Estimated by a model fitted to DFT

Formula & Symmetry & Case & Method & Remark & Result \\
\hline
3C-SiC & F-43m & S on C's site next to Zr on C's site & estimated DFT-HSE06 & - & complex binding energy (S_{C}[2+] + Zr_{C}[0] + e⁻ ⇌ (S_{C}–Zr_{C})[1+], positive if bound) 0.25 eV \\
alpha-gallium mononitride & - & carbon dopant on a nitrogen site paired with sodium in an interstitial position (C_{N}–Na_{i}) & ML-predicted DFT-HSE06 & shallow levels aren't counted & (0/1+) charge transition level above the VBM 0.33 eV \\